Approximate values from a learned model for possibly hypothetical materials (not simulated directly):

Formula  Space group  Case  Method  Remark  Result
LiTlBaSrCrO₁₂P₂  P3̄, #147  -  ML-r²SCAN+rVV10  -  predicted band gap 2.38 eV
MgZr3Zn2IrPd2  P212121  -  ML-r2SCAN  -  bulk elastic modulus 133 GPa
lithium sulfide  Cmcm, #63  (100) surface plane  an ML model of the study of adsorption in HSE06 (starting from r²SCAN's structures)  -  energy of adsorption of CO from the Heyd–Scuseria–Ernzerhof (HSE06) functional -0.11 eV
AgAl3As2Te2  Fmm2  (100) surface, from the bulk band edges  ML-HSE06  -  ionization potential 5.28 eV
sodium thallium sulfide (NaTlS)  Pnma, #62  at 300 K  ML-r2SCAN  -  monoisotopic lattice thermal conductivity 0.67 W/(m K)
Sc-Mn-Rh compound Sc₅MnRh₆  Immm, #71  (001) surface plane  ML-r2SCAN  -  γ_surf 1.87 J m-2
glassy Ge₀.₅₇Y₀.₃₂Mg₀.₁₁Ox  -  -  ML-r2SCAN  a learned potential made the glass  predicted electronic gap counting tail states 3.81 eV
cubic SrF₂(110)/hexagonal Cr₂AlC(101̄0)  -  -  ML-r²SCAN+rVV10  this method failed a lab check  W_sep 0.62 J m-2
Y5Ge4  Cmce  -  ML-r2SCAN  -  shear modulus 40.5 GPa
glassy TeTiOx (Te:Ti = 53:47)  -  -  ML-r2SCAN  a learned potential made the glass  energy of formation -2.03 eV atom⁻¹
FeSeF7  P21/c  -  ML-r²SCAN+U  -  ΔH_f -2.18 eV atom⁻¹
Mg-Ag-Sn compound Mg₂Ag₉Sn  P4/mmm, #123  -  ML-HSE06  -  predicted band gap 0.00 eV
Co-Ga compound Co₃Ga₂  I4/mmm, #139  (001) surface plane  ML-r2SCAN  -  energy of hydrogen adsorption with the regularized-restored SCAN (r²SCAN) functional -0.30 eV
strontium silver hafnium sulfide (SrAg₂HfS₄)  I222, #23  -  ML-r²SCAN+rVV10  -  electron band mass 0.67 mₑ
NiTe₂/1L GaSe contact  -  -  ML-r²SCAN+rVV10 with HSE06 band edges  this method failed a lab check  n-SBH 1.18 eV
Si₄TeSe  P4₂/mnm, #136  -  ML-r²SCAN+D4  -  ΔH_f 0.02 eV atom⁻¹